crystal	space group	functional	energy of the lowest non-ferromagnetic order relative to the ferromagnetic state [meV per magnetic atom]
CoGe16Ru15	P-4m2	ML-DFT-r2SCAN	-4
Mn2GeO4	Fddd	ML-r²SCAN+U+rVV10	-44
CdFMn5O7	R3m	ML-r²SCAN+U	-41
PtNiTh2S6	P21/c	ML-DFT-r2SCAN	-16